Surrogate-model predictions

Formula, Case, Theory, Result
monoclinic HfO2, complex of a Cu interstitial and an O atom at an interstitial site, estimated HSE06, binding energy (Fermi level at the host's own trapped hole's level) -1.27 eV
wurtzite GaN, complex of calcium in place of one gallium atom and a titanium atom occupying a gallium site, ML-estimated HSE06, Fermi-level-dependent binding energy at the conduction band's bottom 0.39 eV